Estimates, from a fitted model

For each compound: ML-estimated thermal conductivity k [W/(m K)]; ML-estimated heat of formation [eV per atom]; ML-estimated bulk modulus K [GPa]
Sr$_{8}$Sn$_{3}$Ge is 0.65, -0.64, 28
Ba$_{0.65}$Sr$_{0.35}$F$_{2}$ is 3.15, -4.2, 59
Sr$_{3}$Dy$_{2}$H$_{12}$S$_{5}$O$_{19}$ is 0.97, -1.9, 44
CaSeO$_{3}$ is 2.17, -2.1, 61
Nb$_{4}$GeCu$_{4}$ is 12.0, -0.21, 190
Sc0.808Te5Mn0.94Bi1.212Ge0.82 is 0.82, -0.52, 38
Sc$_{0.3}$Yb$_{1.7}$Ge$_{2}$O$_{7}$ is 3.56, -2.9, 150
Na$_{4}$Mn$_{3}$As$_{4}$ is 3.18, -0.52, 34